These calculated values have been blurred a little, so none is exact.

Here the segregation energy from the bulk for S replacing Ge in atomic plane 1 at an amorphous Ti0.50(Si,Ge)0.50 contact to Si0.5Ge0.5 (sample 21, site 3, nearest neighbours: 1 Ti and 3 Si) is given by approximate r2SCAN (VASP, relaxed) as about -2.80 eV.
The short answer is that the approximate r2SCAN free energy of segregation to grain boundaries for Si solute in Mo at 600 K is about -1.1 eV.
The approximate r2SCAN with HSE06 band edges value of the hole barrier for Ca on top of InAlP2(001) (remark: this method failed a lab check: a barrier's change between two contacts on one III–V crystal; this method failed a lab check: a barrier's change between two nitrides or other such compounds on Si or Ge) is about 2.52 eV.
The top of the highest hop in which the guest moves for diffusion of oxygen-site carbon via oxygen vacancies in rock-salt MgO (Fm-3m, q=-2), according to approximate HSE06, is 4.3 eV.
According to approximate HSE06, the binding energy (positive if they attract) (N_O(+1) + v_O(+2) → N_O–v_O(+3)) for a substitutional nitrogen impurity at the oxygen site paired with a missing oxygen atom in sapphire (Al2O3) equals about 0.29 eV.
In this work, the vacancy formation energy for Co migration by the vacancy mechanism in Pt (Fm-3m, fcc, on Pt's site, paired with a vacancy of Pt) (remark: In r2SCAN the guest polarises the host, so that the supercell has 24 Bohr magnetons at the lowest form, and 20 at the saddle; The program warned of saddle_point at the lowest form or on the highest hop, so an electronic state may not be the lowest) at the approximate r2SCAN level is about 0.44 eV.
